{"compound": "monoclinic Ca7MgGe16O40", "space_group": "Cm", "method": "ML-r2SCAN meta-GGA", "bulk modulus [GPa]": 152}
{"compound": "melt-quenched amorphous Ge35As33Se32", "method": "ML-r2SCAN with HSE06's shift", "remark": "a learned potential made the glass; this method failed a lab check", "predicted Tauc gap [eV]": 0.8}
{"compound": "tetragonal Mg5Sc2ZnIn5Ir", "space_group": "I4/mcm", "method": "ML-DFT (PBEsol)", "energy of formation [eV/atom]": -0.3}
{"compound": "orthorhombic CaEr2S4", "space_group": "Pnma", "system": "antisite S on the Ca sublattice", "method": "ML-DD-RSH-CAM", "remark": "further charges may be stable; 4f levels left out", "transition level above valence band (+1/0) [eV]": 0.8}
{"compound": "MgCO3", "space_group": "R-3c", "system": "(01-18) surface, from the bulk band edges", "method": "ML-HSE06 hybrid DFT", "ionization energy [eV]": 8.5}
{"compound": "trigonal Rb2CuF5", "space_group": "P3_221", "method": "ML-r2SCAN meta-GGA", "static permittivity": 6.0}
{"compound": "melt-quenched amorphous (ZrO2)0.63(Nb2O5)0.205(Lu2O3)0.164", "method": "ML-r2SCAN+rVV10", "remark": "a learned potential made the glass", "Young's modulus [GPa]": 115}
{"compound": "monoclinic Zn2Cd2Te3Se", "space_group": "C2", "method": "ML-r2SCAN+rVV10", "predicted band gap [eV]": 1.3}
{"compound": "AlN(0001)/Sc3Si5 interface", "method": "ML-r2SCAN with HSE06 band edges", "remark": "this method failed a lab check", "electron barrier [eV]": 2.7}
{"compound": "Cu2Au", "space_group": "Pnma", "system": "(001) surface", "method": "ML-r2SCAN meta-GGA", "work function [eV]": 4.8}
{"compound": "bilayer AuAgCl4", "method": "ML-r2SCAN+rVV10", "remark": "this method failed a lab check", "work of separation [J/m²]": 0.23}
{"compound": "triclinic BaGe7P10", "space_group": "P1", "system": "P-site Y", "method": "ML-r2SCAN with HSE06 band edges", "remark": "further charges may be stable", "transition level above valence band (+1/0) [eV]": 0.6}